ML estimates for materials that may not exist (not calculations).

ML-r2SCAN run on AgIn(SeO4)2 (#148) finished: energy of the next conduction band above the lowest one = 2.4 eV
ML-r2SCAN run on Ag4Ir12PtPb (#65) finished: ε″ (interband, 1.5 eV) = 43
ML-r2SCAN run on MgRh3Ge7 (#167) finished: minimum unscreened plasma frequency = 2.5 eV
ML-r2SCAN run on Ag2WO3 (P21/c) finished: F_vib(50 K) = 51 meV atom⁻¹
ML-r2SCAN run on NiCuSi2 (#65) finished: ε″ (interband, 1 eV) = 25
ML-r2SCAN run on MgUO2Cl4 (#12) finished: energy by which FM order is favored over the best competing order = 0 meV per magnetic atom
ML-LDA run on ScIn3Ni2Hg2Sb4 (#225) finished: magnetic moment = 0.00 μ_B/atom
ML-r2SCAN run on LaMnCoP2 (I-4m2) finished: electronic DOS at the Fermi energy = 0.54 per eV per atom
ML-r2SCAN+rVV10 run on NbSb2(001) (C2/m) grown on NaBr(100) (Fm-3m) finished: dipole-induced potential shift at the interface = 1.1 eV
ML-r2SCAN run on CaRhZnGa2 (#123) finished: maximum Drude plasma frequency = 3.8 eV
ML-r2SCAN run on Fe24CoNi7 (#116) finished: reflectivity at 450 nm = 54 %
ML-r2SCAN run on SrSm5Zn6HRh (#65) finished: ratio of bulk to shear moduli (K/G) = 2.2
ML-r2SCAN run on Ca(SeH)F (Pmn21) finished: cohesive energy (E_coh) = 4.1 eV per atom
ML-r2SCAN run on SrSeSO7 (#1) finished: maximum phonon wavenumber = 1205 cm^-1
ML-r2SCAN+rVV10 run on NaAs (#19) finished: elastic stiffness C13 = 16 GPa
ML-r2SCAN+rVV10 run on Ag2AsTeS4 (#139) finished: ε″ (interband, 1 eV) = 26